Every entry in this file is a machine-learned estimate of what the listed functional would return, not a calculated or measured result. Some random noise has been added.

Note on Cu at an interstitial site added to the ZnV complex in α-Ge: interstitial trapping energy (energy before capture minus energy after, neutral charge states throughout) with ML-hybrid DFT (HSE06) is 3.3 eV.
Within ML-hybrid DFT (HSE06), the binding energy (positive if they attract) (between neutral defects) for a pair made of a hydrogen substitutional on silicon and a tin substitutional on germanium in zinc-blende GeSi (F-43m, cubic, chemically ordered alloy) comes to 1.05 eV.
Estimated pair binding energy for neutral defects (energy cost of separating the pair) for Zn on Si's site next to interstitial Au in zinc-blende SiGe (F-43m, an ordered alloy) (ML-hybrid DFT (HSE06)): 1.3 eV.
With exchange and correlation described by ML-hybrid DFT (HSE06), the total binding energy (fully separated minus clustered, neutral charge states throughout) for a vacancy whose nearest neighbours include three Bi and one Zn in diamond cubic silicon (#227) is 7.42 eV.
The ML-hybrid DFT (HSE06) prediction for the pair binding energy (neutral defects, > 0 is attractive) of the Wᵢ–Cu_{Si} complex in zinc-blende SiGe (ordered alloy structure) is 1.92 eV.
The ML-hybrid DFT (HSE06) functional places the cumulative binding energy for a vacancy decorated with one C and three Al on adjacent substitutional sites in Ge (remark: all defects neutral) at 1.16 eV.
The predicted E_b (positive means attraction) for neutral pair from neutral constituents for an interstitial copper atom adjacent to an interstitial chlorine atom in α-germanium, using ML-hybrid DFT (HSE06), is 0.6 eV.
According to ML-hybrid DFT (HSE06), the incremental binding energy (separate cluster and interstitial minus the combined complex, all neutral) for a single Na interstitial attached to a complex of one vacancy and four Se on adjoining lattice sites in diamond cubic Si (Fd-3m) equals 1.8 eV.
Our ML-hybrid DFT (HSE06) estimate of the binding energy of the complex for neutral defects (isolated defects minus complex) for Be on Ge's site next to Ni on Si's site in zinc-blende SiGe (F-43m, an ordered alloy) is 0.1 eV.
System: a monovacancy with two C and one Sb substituted in its first shell in diamond cubic Si (Fd-3m, #227); functional: ML-hybrid DFT (HSE06); total binding energy (energy released on assembling the neutral cluster from isolated neutral defects): 2.49 eV.
Density functional theory with ML-hybrid DFT (HSE06) puts the capture energy (drop in energy on adding one neutral interstitial to the neutral cluster) for an extra Nb atom between lattice sites attached to the dopant-decorated vacancy AlV in diamond cubic Si (Fd-3m) at 2.50 eV.
Going by ML-hybrid DFT (HSE06), the interstitial binding energy (relative to the existing neutral cluster and a distant neutral interstitial, positive if bound) for the defect in diamond-cubic germanium made by adding an extra Li atom between lattice sites to the vacancy-dopant cluster SbV should be about 1.53 eV.
ML-hybrid DFT (HSE06) E_bind (neutral defects, positive if bound) for a pair made of a platinum dopant on a germanium site and a palladium dopant on a silicon site in zincblende Si0.5Ge0.5 (ordered arrangement of the alloy atoms): about 0.4 eV.
